* a-Al0.67Si0.33O1.071N0.396: an ML model of a learned potential density 2.85 g/cm³
* Pd (Fm-3m), dilute Si solute: ML-r²SCAN heat of solution from its element -1.83 eV
* In0.1875Ga0.8125As/In0.6875Al0.3125As0.6875P0.3125 heterojunction grown on GaAs0.5P0.5(001): ML-HSE06 with spin–orbit coupling (remark: this method failed a lab check) hole barrier from the first layer into the second 0.17 eV
* NiAl(110)/brookite-type TiO2(110) interface: ML-r²SCAN+rVV10 (remark: this method failed a lab check) work of separation 0.95 J/m²